Formula  Symmetry  System  Method  Heat-capacity-weighted anharmonic linewidth-to-frequency ratio in percent
NiNbO4  P1  at 300 K  ML-r²SCAN+U  2.3
Ca₆TeSe₅  Imm2, no. 44  calculated at 300 K  ML-r²SCAN+rVV10  1.0
potassium rhenium oxide (K₅ReO₆)  C2/m, no. 12  calculated at 300 K  ML-r2SCAN  5.3
magnesium copper vanadium oxide (MgCuV₄O₁₂)  Immm, no. 71  calculated at 300 K  ML-r2SCAN  3.2
Li₂SnF₆ (lithium hexafluorostannate)  P4₂/mnm, no. 136  calculated at 300 K  ML-r2SCAN  5.7
NiSr2F6  P-31m  at 300 K  ML-r²SCAN+U  5.3
Pb₂Bi₆Hg₃Se₁₂S₂  P1̄, no. 2  calculated at 300 K  ML-r²SCAN+rVV10  6.6
B₆N  R3̄m, no. 166  calculated at 300 K  ML-r2SCAN  0.1